Estimates, from a fitted model

For each compound: ML-estimated rigidity modulus [GPa]; ML-estimated bulk modulus [GPa]; ML-estimated Debye temperature [K]
Ni$_{3.04}$Ga$_{0.88}$Ta$_{0.076}$V$_{0.004}$ = 76, 182, 411
BaNaSbO$_{3}$ = 22.4, 41.4, 252
NiMnF$_{6}$ = 37.7, 29.6, 409
Ti$_{3}$C$_{2}$N = 205, 262, 928
VReMo = 132, 273, 428
Y$_{2}$BC (P6$_{3}$/mmc) = 42.4, 88, 375
CSeTi$_{2}$ = 108, 172, 621
Ba5Si2 = 9.8, 20.6, 144
DyNb (Im$\bar{3}$m) = 26.6, 80, 191
V$_{0.25}$Li$_{0.75}$ = 10.4, 25.7, 325
LaNi$_{4}$Ru = 57, 149, 325
Ni4Sb9.7Sn2.3 = 40.3, 81, 237
CsB2SbO6 = 35.3, 62, 367
CsAlSi3O8 = 35.7, 60, 464
Hf$_{0.25}$Zr$_{0.75}$Cl$_{4}$ (P2/c) = 7.7, 12.1, 171
BaPdO$_{3}$ = 30.5, 87, 287